compound, symmetry, system, method, remark, result
MgSn4Po5, I4/m, -, ML-r²SCAN+rVV10, -, formation energy -0.25 eV/atom
Ba4HgCdSn2, R-3m, -, ML-r²SCAN, -, bulk modulus 26.7 GPa
ScAs, Fm-3m, (110) surface, an ML model of the study of adsorption in HSE06 (starting from r²SCAN's structures), -, adsorption energy of H by HSE06 0.33 eV
TlAgCuF4, I-4, -, ML-r²SCAN, -, bulk modulus 38.6 GPa
amorphous Ta71Y29 oxynitride with 12% N, -, -, ML-r²SCAN with HSE06's shift, a learned potential made the glass; this method failed a lab check, estimated Tauc gap 4.07 eV
SrO2, Immm, at 300 kelvin, ML-r²SCAN, -, isotopically pure lattice thermal conductivity 6.1 W/(m K)
"amorphous silicon calcium hafnium oxynitride (Ca/(Si+Ca+Hf) = 0.29, Hf/(Si+Ca+Hf) = 0.03, N/(N+O) = 0.47)", -, -, ML-r²SCAN+rVV10, a learned potential made the glass, formation energy -2.22 eV/atom
a-Sn0.61Ga0.29Zn0.1O1.75, -, -, ML-r²SCAN+rVV10, a learned potential made the glass, formation energy -1.79 eV/atom